Surrogate-model predictions

{"compound": "TiAl (101) bonded to Co-terminated CoSi (111)", "method": "ML-estimated r2SCAN+rVV10", "remark": "this method has passed no lab check, and failed one on pairs that react", "ideal work of separation [J/m^2]": 3.53}
{"compound": "Pnma BaCO3(001) on I41/a BaAu2O4(100)", "method": "ML-estimated r2SCAN+rVV10", "ideal work of separation [J/m^2]": 0.8}
{"compound": "cubic MgPd (110)/cubic HoTl (110)", "method": "ML-estimated r2SCAN+rVV10", "ideal work of separation [J/m^2]": 2.12}
{"compound": "MAX-phase Ti2AlN (0001)/cubic TmMg (100)", "method": "ML-estimated r2SCAN+rVV10", "ideal work of separation [J/m^2]": 3.07}